At the ML model of a learned potential level, amorphous As48Al42Sr10 oxynitride with 9% N shows a density of 3.59 g cm⁻³.
At the ML-r2SCAN level, Zn2Co4Hg3Ge3O12 (space group Pmn21) shows a r2SCAN electronic dielectric constant of 5.30.
At the ML-r2SCAN level, the (001) surface of manganese iron silicide (MnFe₃Si₈) (space group P4/mmm, no. 123) shows a work function Φ of 4.63 eV.
According to ML-r2SCAN, a-Al–Ta–O–N (20.5 at.% Al, 15.5 at.% Ta, 53.1 at.% O and 10.9 at.% N) (remark: a learned potential made the glass) has an energy of formation per atom of -2.65 eV/atom.
According to an ML model of a dielectric-dependent hybrid + spin-orbit coupling, Ba0.5Ca0.5Hf0.25Sn0.75O3/SrZr0.75Hf0.25O3 on LaAl0.25Y0.75O3(001) (remark: this method failed a lab check) has a conduction band discontinuity ΔE_c (positive if higher in SrZr₀.₇₅Hf₀.₂₅O₃) of 1.35 eV.
According to ML-r2SCAN, a-Si–Ti–O (18.7 at.% Si, 14.7 at.% Ti and 66.7 at.% O) (remark: a learned potential made the glass) has a static dielectric constant ε_0 of 8.2.
At the ML-r2SCAN level, amorphous Al82Zr18 oxynitride with 15% N (remark: a learned potential made the glass) shows a static dielectric constant ε_0 of 11.6.
According to ML-r2SCAN+rVV10 with HSE06 band edges, N_S in niobium sulfide (NbS₄) (space group C2/c, no. 15) (remark: further charges may be stable) has a charge-state transition level (-1/0) referenced to the VBM of 0.85 eV.